1. In0.25Ga0.75As/Si0.375Ge0.625 on InP(001): ML-HSE06 with spin–orbit coupling (remark: this method failed a lab check) hole barrier from the first layer into the second -0.3 eV
2. junction between indium arsenide and In0.1875Al0.8125As0.125Sb0.875, pseudomorphic on AlAs0.5625Sb0.4375(110): ML-HSE06 with spin–orbit coupling (remark: this method failed a lab check) hole barrier from the first layer into the second -0.4 eV
3. junction between In0.4375Al0.1875Ga0.375As0.5Sb0.5 and In0.1875Al0.8125Sb, pseudomorphic on InAs0.5625P0.4375(001): ML-HSE06 with spin–orbit coupling (remark: this method failed a lab check) hole barrier from the first layer into the second -0.1 eV
4. junction between Al0.25Ga0.75Sb and In0.1875Al0.3125Ga0.5Sb, pseudomorphic on AlAs0.125Sb0.875(001): ML-HSE06 with spin–orbit coupling (remark: this method failed a lab check) hole barrier from the first layer into the second 0.0 eV
5. junction between gallium arsenide and In0.0625Ga0.9375As0.625Sb0.375, pseudomorphic on Al0.9375Ga0.0625P(110): ML-HSE06 with spin–orbit coupling (remark: this method failed a lab check) hole barrier from the first layer into the second -0.6 eV
6. junction between Al0.6875Ga0.3125Sb and In0.25Al0.75As0.125P0.875, pseudomorphic on GaAs0.8125Sb0.1875(001): ML-HSE06 with spin–orbit coupling (remark: this method failed a lab check) hole barrier from the first layer into the second 1.4 eV
7. junction between In0.375Ga0.625As0.125Sb0.875 and gallium antimonide, pseudomorphic on GaSb(001): ML-HSE06 with spin–orbit coupling (remark: this method failed a lab check) hole barrier from the first layer into the second 0.0 eV
8. In0.375Ga0.625As0.6875Sb0.3125/InAs0.375P0.625 on GaAs0.125Sb0.875(001): ML-HSE06 with spin–orbit coupling (remark: this method failed a lab check) hole barrier from the first layer into the second 0.5 eV
9. junction between In0.1875Al0.3125Ga0.5Sb and In0.5Al0.5P0.4375Sb0.5625, pseudomorphic on GaSb(110): ML-HSE06 with spin–orbit coupling (remark: this method failed a lab check) hole barrier from the first layer into the second 0.5 eV
10. junction between Hg0.1875Cd0.8125S and AlAs0.8125P0.0625Sb0.125, pseudomorphic on AlP(001): ML-HSE06 with spin–orbit coupling (remark: this method failed a lab check) hole barrier from the first layer into the second -1.1 eV
11. Al0.4375Ga0.5625N/In0.375Ga0.625N on Al0.1875Ga0.8125N(10−10): ML-HSE06 with spin–orbit coupling (remark: this method failed a lab check) hole barrier from the first layer into the second -0.7 eV
12. junction between Al0.125Ga0.875N and indium nitride, pseudomorphic on AlN(0001): ML-HSE06 with spin–orbit coupling (remark: this method failed a lab check) hole barrier from the first layer into the second -1.0 eV
13. In0.375Ga0.625As/In0.625Al0.1875Ga0.1875As0.75Sb0.25 on InAs(001): ML-HSE06 with spin–orbit coupling (remark: this method failed a lab check) hole barrier from the first layer into the second 0.1 eV
14. junction between In0.5Ga0.5Sb and In0.4375Al0.5625As, pseudomorphic on In0.125Al0.875Sb(001): ML-HSE06 with spin–orbit coupling (remark: this method failed a lab check) hole barrier from the first layer into the second 0.7 eV
15. junction between Si0.03125Ge0.96875 and gallium arsenide, pseudomorphic on InP(001): ML-HSE06 with spin–orbit coupling (remark: this method failed a lab check) hole barrier from the first layer into the second 0.5 eV
16. junction between In0.25Ga0.75P and In0.125Al0.875As, pseudomorphic on GaSb(001): ML-HSE06 with spin–orbit coupling (remark: this method failed a lab check) hole barrier from the first layer into the second 0.2 eV
17. In0.625Al0.375As/Zn0.5Cd0.5Se on InP(001): ML-HSE06 with spin–orbit coupling (remark: this method failed a lab check) hole barrier from the first layer into the second 0.7 eV
18. junction between In0.625Al0.25Ga0.125P and Al0.625Ga0.375As0.3125Sb0.6875, pseudomorphic on Al0.5Ga0.5P(110): ML-HSE06 with spin–orbit coupling (remark: this method failed a lab check) hole barrier from the first layer into the second -1.2 eV
19. junction between Si0.9375Ge0.0625 and Hg0.0625Mg0.9375S0.5625Se0.4375, pseudomorphic on Ge(001): ML-HSE06 with spin–orbit coupling (remark: this method failed a lab check) hole barrier from the first layer into the second 1.8 eV
20. junction between Zn0.1875Cd0.8125Se and AlAs0.5625Sb0.4375, pseudomorphic on GaAs(001): ML-HSE06 with spin–orbit coupling (remark: this method failed a lab check) hole barrier from the first layer into the second -1.0 eV
21. junction between germanium and Si0.125Ge0.875, pseudomorphic on Si(001): ML-HSE06 with spin–orbit coupling (remark: this method failed a lab check) hole barrier from the first layer into the second 0.1 eV
22. junction between Zn0.375Cd0.625Se and In0.4375Al0.1875Ga0.375As0.75Sb0.25, pseudomorphic on GaSb(001): ML-HSE06 with spin–orbit coupling (remark: this method failed a lab check) hole barrier from the first layer into the second -0.9 eV
23. junction between gallium arsenide and Al0.6875Ga0.3125As0.6875Sb0.3125, pseudomorphic on In0.875Al0.125As(001): ML-HSE06 with spin–orbit coupling (remark: this method failed a lab check) hole barrier from the first layer into the second 0.2 eV
24. junction between In0.4375Ga0.5625As and GaP0.6875Sb0.3125, pseudomorphic on GaAs(110): ML-HSE06 with spin–orbit coupling (remark: this method failed a lab check) hole barrier from the first layer into the second 0.1 eV
25. Zn0.875Cd0.125S0.375Se0.625/AlP on Si(001): ML-HSE06 with spin–orbit coupling (remark: this method failed a lab check) hole barrier from the first layer into the second 0.0 eV
26. MgSe/Si0.03125Ge0.96875 on GaAs(001): ML-HSE06 with spin–orbit coupling (remark: this method failed a lab check) hole barrier from the first layer into the second -2.2 eV
27. junction between In0.625Al0.1875Ga0.1875As and Hg0.25Cd0.75S, pseudomorphic on InAs0.3125P0.6875(110): ML-HSE06 with spin–orbit coupling (remark: this method failed a lab check) hole barrier from the first layer into the second 1.0 eV
28. AlAs0.6875P0.3125/Al0.3125Ga0.6875As on GaAs(001): ML-HSE06 with spin–orbit coupling (remark: this method failed a lab check) hole barrier from the first layer into the second -0.5 eV
29. junction between In0.5625Al0.4375As and Al0.5Ga0.5As, pseudomorphic on In0.25Ga0.75As(001): ML-HSE06 with spin–orbit coupling (remark: this method failed a lab check) hole barrier from the first layer into the second 0.1 eV
30. junction between CdSe0.0625Te0.9375 and cadmium telluride, pseudomorphic on In0.875Ga0.125Sb(001): ML-HSE06 with spin–orbit coupling (remark: this method failed a lab check) hole barrier from the first layer into the second 0.0 eV
31. junction between Si0.8125Ge0.1875 and Si0.65625Ge0.34375, pseudomorphic on Si0.25Ge0.75(001): ML-HSE06 with spin–orbit coupling (remark: this method failed a lab check) hole barrier from the first layer into the second -0.1 eV
32. junction between In0.4375Ga0.5625As and germanium, pseudomorphic on In0.5Ga0.5As(001): ML-HSE06 with spin–orbit coupling (remark: this method failed a lab check) hole barrier from the first layer into the second -0.6 eV